Learned estimates of DFT results for possibly hypothetical materials (not calculations)

* monolayer SnSe2 on PtTe: ML-r2SCAN+rVV10 work per unit area to rigidly separate the interface 0.3 J m⁻²
* Pna21 LiB3O5(100) on P4mm BaTiO3(210): ML-r2SCAN+rVV10 with HSE06 band edges VBO (LiB3O5 − BaTiO3) -1.5 eV